# Machine-learning estimates for real and hypothetical materials

1. tin monosulfide monolayer/graphite: ML-r2SCAN+rVV10 with HSE06 band edges (remark: this method failed a lab check) n-type barrier height 1.65 eV
2. triclinic ordered InGa₀.₅Al₀.₅O₃ (space group #2), at a temperature of 300 K: ML-r²SCAN κ_lat without phonon-isotope scattering 11.5 W/m·K
3. rhombohedral cesium tantalum tungsten nitride CsTaWN₄ (space group #166), (10-17)-oriented surface: ML-r2SCAN+rVV10 surface energy σ 0.98 J/m^2
4. rhombohedral lithium vanadium oxide LiVO₃ (space group #148): ML-HSE06 predicted band gap E_g 4.06 eV
5. cubic intermetallic ZrCoIrZn (space group #216): ML-r²SCAN shear modulus of elasticity 61 GPa
6. MgCu4Bi (space group F-43m), (211) surface: ML-r²SCAN E_vac − E_F 4.15 eV
7. tetragonal O₂TeZr₂ (space group #139), (001)-oriented surface: ML-r²SCAN surface energy σ 0.62 J/m^2
8. melt-quenched amorphous Zr₈₃Ti₁₃B₄: ML-r²SCAN (remark: a learned potential made the glass; the modulus is about 15% above a fully relaxed glass's) modulus of elasticity 66 GPa
9. amorphous Cu89La11 oxide: ML-r²SCAN (remark: a learned potential made the glass) zero-frequency dielectric constant 15.0
10. junction between AlP₀.₄₃₇₅As₀.₅₆₂₅ and In₀.₁₈₇₅Al₀.₀₆₂₅Ga₀.₇₅P (substrate: GaAs(001)): ML-HSE06 + spin-orbit coupling (remark: this method failed a lab check) ΔE_c (In₀.₁₈₇₅Al₀.₀₆₂₅Ga₀.₇₅P relative to AlAs₀.₅₆₂₅P₀.₄₃₇₅) 0.27 eV
11. monolayer MoSSe (Se side down) on As(0001): ML-r2SCAN+rVV10 with HSE06 band edges (remark: this method failed a lab check) n-type barrier height 0.66 eV
12. Li7BH12Pd4 (space group P3m1): ML-r²SCAN predicted band gap E_g 0.00 eV